Surrogate-model predictions

formula	method	remark	work of separation [J m-2]
cubic HfRu (111)/rhombohedral YOF (01-12) interface	ML-estimated r2SCAN+rVV10	this method failed a lab check: work of separation	1.57
spinel MgSc2S4 (100)/tetragonal TlAlF4 (001) interface	ML-estimated r2SCAN+rVV10	-	0.25